Estimates, from a fitted model

# ML-estimated atomic volume Ω [Å³]; ML-estimated bulk modulus B [gigapascals]; ML-estimated elastic modulus [GPa]; ML-estimated Debye temperature [K]
Ca2Sb2S7 is 24.3, 35, 48.0, 252
CsLi2Sc4B5O15 is 11.57, 80, 118, 524
CuZnTe2N3F5 is 17.12, 25, 36.0, 212
K2Ni2H4C6O14 is 11.49, 34, 49.7, 380
CeBiS2Br2 is 27.7, 31, 42.1, 181
TmCd2Pb is 23.9, 58, 66, 176
Sr2.1Ni0.9SnO is 23.1, 60, 83, 263
Ag2PrAlO4 is 13.95, 130, 112, 337